Surrogate-model predictions

* tetragonal Mn3Ga(001) deposited on triclinic HfZrO4(001) [baddeleyite (001)]: ML-r2SCAN+rVV10 (remark: this method failed a lab check: work of separation) work of separation 2 J/m²
* WC-type ZrTe(10-10) deposited on tetragonal CaHCl(001): ML-r2SCAN+rVV10 (remark: this method failed a lab check: work of separation) work of separation 0.36 J/m²
* trigonal Sc2C(0001) deposited on rhombohedral Al2O3(0001): ML-r2SCAN+rVV10 (remark: this method failed a lab check: work of separation) work of separation 1.91 J/m²
* hexagonal Y5Ge3(0001) deposited on tetragonal KInTe2(100): ML-r2SCAN+rVV10 (remark: this method failed a lab check: work of separation) work of separation 1.43 J/m²
* cubic YZn(111) deposited on tetragonal FeGa3(111): ML-r2SCAN+rVV10 (remark: this method failed a lab check: work of separation) work of separation 2.73 J/m²
* R-3m PtCoO2(01-12) on P4/mmm PdHg(101): ML-r2SCAN+rVV10 work of separation 1.58 J/m²
* fcc Pt(100) deposited on cubic Ge(110): ML-r2SCAN+rVV10 (remark: this method failed a lab check: work of separation) work of separation 4.25 J/m²
* hexagonal NbN(10-10) deposited on orthorhombic Ta3S2(010): ML-r2SCAN+rVV10 work of separation 0.39 J/m²
* trigonal CaMg2Bi2(0001) deposited on cubic Ge(111): ML-r2SCAN+rVV10 work of separation 1.21 J/m²
* Pt(111)/NbO(110) interface: ML-r2SCAN+rVV10 (remark: this method has passed no lab check, and failed one on pairs that react) work of separation 3.92 J/m²
* hexagonal Ru(10-10) deposited on orthorhombic PdSi(101): ML-r2SCAN+rVV10 work of separation 3.92 J/m²
* P4/nmm PaAs2(001) on Fm-3m ZrN(100): ML-r2SCAN+rVV10 work of separation 1.36 J/m²
* cubic ZrB12(110) deposited on hexagonal NbSe2(0001): ML-r2SCAN+rVV10 work of separation 1.62 J/m²
* C2/m SrBi2O4(100) on Immm RbO(011): ML-r2SCAN+rVV10 work of separation 0.22 J/m²
* fcc Al(100) deposited on hexagonal TaSi2(10-11): ML-r2SCAN+rVV10 work of separation 2.66 J/m²
* Heusler Co2MnGe(110) deposited on fcc Pt(110): ML-r2SCAN+rVV10 work of separation 4.6 J/m²
* CsCl-type TmTl(110) deposited on trigonal Ta2C(01-11): ML-r2SCAN+rVV10 work of separation 2.64 J/m²
* tetragonal TiSb2(112) deposited on zircon-type NbBO4(100): ML-r2SCAN+rVV10 (remark: this method failed a lab check: work of separation) work of separation 1.61 J/m²
* P-3m1 Ti2O(01-11) on Fm-3m Pd(100): ML-r2SCAN+rVV10 work of separation 4.5 J/m²
* bcc Li(110) deposited on cubic LaNi2(100): ML-r2SCAN+rVV10 work of separation 1.53 J/m²
* orthorhombic TiSi(210) deposited on tetragonal TaO2(100): ML-r2SCAN+rVV10 work of separation 1.56 J/m²
* cubic SrHg(110) deposited on tetragonal Sr3Ti2O7(001): ML-r2SCAN+rVV10 (remark: this method failed a lab check: work of separation) work of separation 0.87 J/m²
* pyrochlore Bi2Ir2O7(110) deposited on monoclinic CuAl(001): ML-r2SCAN+rVV10 work of separation 3.23 J/m²
* Pm-3m Ni3Ge(100) on P63/mmc Ti(0001): ML-r2SCAN+rVV10 work of separation 6.01 J/m²
* TiAl(101)/MoO2(100) interface: ML-r2SCAN+rVV10 (remark: this method has passed no lab check, and failed one on pairs that react) work of separation 2.8 J/m²
* NaTl-type LiGa(110) deposited on tetragonal PbTiO3(100): ML-r2SCAN+rVV10 (remark: this method failed a lab check: work of separation) work of separation 1.21 J/m²
* orthorhombic Ba2ZnBi2(010) deposited on rhombohedral BaGeF6(01-12): ML-r2SCAN+rVV10 work of separation 0.63 J/m²
* I4/m Ti4O5(101) on Fm-3m PrH2(111): ML-r2SCAN+rVV10 work of separation 2.33 J/m²
* tetragonal SrS2(112) deposited on orthorhombic SrHfO3(010): ML-r2SCAN+rVV10 work of separation 1.19 J/m²
* cubic FeCo(110) deposited on trigonal La2O2Se(0001): ML-r2SCAN+rVV10 (remark: this method failed a lab check: work of separation) work of separation 1.27 J/m²
* α-Pt2Si(101) deposited on CsCl-type NdZn(111): ML-r2SCAN+rVV10 work of separation 3.23 J/m²
* K(110)/B-terminated YB2(0001) interface: ML-r2SCAN+rVV10 (remark: this method has passed no lab check, and failed one on pairs that react) work of separation 1.93 J/m²